Machine-learning estimates, not calculations

monoclinic hafnium(IV) oxide (P21/c, No. 14), F_O-Li_i pair by ML-estimated DFT-HSE06 => binding energy (Fermi level at the conduction band minimum, positive = bound) 0.57 eV
4H-carborundum, Sb_Si-V_C pair by ML-estimated DFT-HSE06 => binding energy (Sb_Si• + V_C′′ -> (Sb_Si-V_C)′, positive = bound) 3.02 eV
diamond cubic Si (Fd-3m), S on Si's site next to interstitial F by ML-DFT-HSE06 => binding energy (S_Si× + F_i• -> (S_Si-F_i)•, positive = bound) 1.86 eV
θ-aluminum(III) oxide, Sn substitutional on Al adjacent to interstitial vanadium by ML-DFT-HSE06 => binding energy (Sn_Al• + vanadium_i• -> (Sn_Al-vanadium_i)••, positive = bound) -0.37 eV